A fitted model's guesses for possibly hypothetical materials.

compound	functional	remark	mass density (ρ) [g cm⁻³]
melt-quenched amorphous SiCaO$_{x}$N$_{y}$ (Si:Ca = 80:20, O:N = 65:35)	ML-r2SCAN+rVV10	a learned potential made the glass	2.7
amorphous Hf48La22Zr21Nb9 oxide	ML-r2SCAN+rVV10	a learned potential made the glass	7.4
a-Fe$_{0.63}$Hf$_{0.21}$B$_{0.04}$P$_{0.12}$	ML-r²SCAN	a learned potential made the glass	9.5
melt-quenched amorphous Ge$_{0.26}$Si$_{0.1}$As$_{0.08}$Se$_{0.56}$	ML-r2SCAN+rVV10	a learned potential made the glass	4.2
melt-quenched amorphous Ge$_{0.37}$Si$_{0.28}$Te$_{0.35}$	ML-r2SCAN+rVV10	a learned potential made the glass	4.7
melt-quenched amorphous Al$_{0.51}$Sr$_{0.25}$Bi$_{0.24}$O$_{1.375}$	ML-r2SCAN+rVV10	a learned potential made the glass	5.0
amorphous La28S19Se53	ML-r2SCAN+rVV10	a learned potential made the glass	5.3
melt-quenched amorphous Ge$_{0.16}$Te$_{0.32}$Se$_{0.52}$	ML-r2SCAN+rVV10	a learned potential made the glass	4.8
melt-quenched amorphous Ga$_{0.22}$Ge$_{0.41}$Te$_{0.25}$S$_{0.12}$	ML-r2SCAN+rVV10	a learned potential made the glass	5.1
melt-quenched amorphous Sn$_{0.57}$Ta$_{0.25}$Zn$_{0.18}$O$_{1.945}$	ML-r2SCAN+rVV10	a learned potential made the glass	6.9
melt-quenched amorphous Ge$_{0.26}$Te$_{0.33}$S$_{0.41}$	ML-r2SCAN+rVV10	a learned potential made the glass	4.0
melt-quenched amorphous SiZrO$_{x}$N$_{y}$ (Si:Zr = 88:12, O:N = 78:22)	ML-r2SCAN+rVV10	a learned potential made the glass	2.8
melt-quenched amorphous SiAlCaO$_{x}$N$_{y}$ (Si:Al:Ca = 60:24:16, O:N = 80:20)	ML-r2SCAN+rVV10	a learned potential made the glass	2.7
melt-quenched amorphous Si$_{0.45}$Y$_{0.34}$Na$_{0.21}$O$_{1.515}$	ML-r2SCAN+rVV10	a learned potential made the glass	3.5
melt-quenched amorphous In$_{0.42}$Ti$_{0.42}$Sn$_{0.09}$Hf$_{0.07}$O$_{1.79}$	ML-r2SCAN+rVV10	a learned potential made the glass	5.9
amorphous Hf51Zr25Ta24 oxide	ML-r2SCAN+rVV10	a learned potential made the glass	8.2
amorphous Hf65La24Ta11 oxide	ML-r2SCAN+rVV10	a learned potential made the glass	8.5
amorphous Ti53Ge32Ta15 oxide	ML-r2SCAN+rVV10	a learned potential made the glass	4.6
melt-quenched amorphous Ta$_{0.76}$Hf$_{0.24}$O$_{2.38}$	ML-r2SCAN+rVV10	a learned potential made the glass	7.9
melt-quenched amorphous Ga$_{0.06}$Se$_{0.73}$S$_{0.21}$	ML-r2SCAN+rVV10	a learned potential made the glass	3.8
melt-quenched amorphous Ge$_{0.21}$Sb$_{0.19}$Se$_{0.6}$	ML-r2SCAN+rVV10	a learned potential made the glass	4.7
amorphous Zr51P25B24	ML-r²SCAN	a learned potential made the glass	5.6
amorphous Hf37Si34Al29 oxide	ML-r2SCAN+rVV10	a learned potential made the glass	5.3
melt-quenched amorphous Ge$_{0.45}$Ti$_{0.4}$Si$_{0.11}$Ta$_{0.04}$O$_{2.02}$	ML-r2SCAN+rVV10	a learned potential made the glass	3.8
melt-quenched amorphous B$_{0.52}$Si$_{0.27}$Ti$_{0.21}$O$_{1.74}$	ML-r2SCAN+rVV10	a learned potential made the glass	2.3
melt-quenched amorphous B$_{0.61}$Ge$_{0.31}$Ta$_{0.08}$O$_{1.735}$	ML-r2SCAN+rVV10	a learned potential made the glass	3.0
melt-quenched amorphous Si$_{0.11}$Te$_{0.13}$Se$_{0.76}$	ML-r2SCAN+rVV10	a learned potential made the glass	4.2
melt-quenched amorphous B$_{0.89}$Nb$_{0.11}$O$_{1.61}$	ML-r2SCAN+rVV10	a learned potential made the glass	2.3
melt-quenched amorphous Ge$_{0.06}$Sb$_{0.08}$Te$_{0.86}$	ML-r2SCAN+rVV10	a learned potential made the glass	5.7
amorphous Ge41P21Te22Si16	ML-r2SCAN+rVV10	a learned potential made the glass	4.5
a-Pt$_{0.53}$Ta$_{0.22}$As$_{0.07}$B$_{0.18}$	ML-r²SCAN	a learned potential made the glass	15.3
melt-quenched amorphous Y$_{0.49}$Zr$_{0.32}$Si$_{0.19}$O$_{1.755}$	ML-r2SCAN+rVV10	a learned potential made the glass	4.8